Properties predicted by machine learning (not calculations).

We ran ML-r2SCAN+U on Ti₂Mn₆SnHgO₁₉ [Pm, no. 6] and found that its hole mass is 7.0 m_e.
We ran ML-r2SCAN+rVV10 on Cs<sub>2</sub>RbGeSe<sub>2</sub>S [Cmm2, #35] and found that its hole mass is 2.19 m_e.
We ran ML-r2SCAN+rVV10 on Be2PdBr6 [P42/mbc] and found that its hole mass is 3.6 m_e.
When BaP4O11 [P21/c] is calculated with ML-r²SCAN, the hole mass is 18.1 m_e.
When MgAl<sub>4</sub>S<sub>7</sub> [F-43m, #216] is calculated with ML-r²SCAN, the hole mass is 1.54 m_e.
We ran ML-r²SCAN on La₃NdC₆N₁₂ [P4bm] and found that its hole mass is 2.20 m_e.
When Li<sub>2</sub>Na<sub>2</sub>OsO<sub>4</sub> [C2/m, #12] is calculated with ML-r²SCAN, the hole mass is 6.7 m_e.
When NaAgFe<sub>2</sub>S<sub>4</sub> [Pc, #7] is calculated with ML-r²SCAN, the hole mass is 2.47 m_e.